Formula & Space group & Functional & Remark & Result \\
\hline
cubic Al₂MnTa & I4̄3d & ML-r2SCAN & probably metallic, and in good metals electrons carry most of the heat & minimum lattice thermal conductivity κ_min 1.08 W/(m·K) \\
tetragonal AuHfY & I4/mmm & ML-r2SCAN & - & largest principal plasma frequency 3.71 eV \\